Machine-learning estimates, not calculations

[surrogate hybrid DFT (HSE06)] monoclinic ZrO2 (space group P21/c), vacancy of O next to interstitial vanadium (V, which isn't a vacancy): binding energy of the complex (V_O′ + vanadium_i′ → (V_O-vanadium_i)′′, isolated defects minus complex) = 1.3 eV